Calculated results with some random noise added

{"formula": "α-aluminium oxide", "sg": "#167", "case": "Zn atom occupying an Al lattice site next to a C atom occupying an Al lattice site", "xc": "approximate HSE", "binding energy (positive if they attract) (C_Al(0) + Zn_Al(-1) → C_Al–Zn_Al(-1)) [eV]": 0.72}
{"formula": "m-hafnium dioxide", "case": "Zr atom occupying a Hf lattice site next to a Mg atom occupying a Hf lattice site", "xc": "approximate HSE", "transition level below conduction band (0/-2) [eV]": 5.16}
{"formula": "wurtzite GaN", "sg": "P63mc", "case": "As on N's site next to Zn on Ga's site", "xc": "approximate HSE", "remark": "As_N–Zn_Ga(+3) can rearrange into a lower defect; As_N–Zn_Ga can rearrange into a lower defect", "binding energy (positive if they attract) (As_N(+1) + Zn_Ga(0) + 2 h⁺ → As_N–Zn_Ga(+3)) [eV]": 1.62}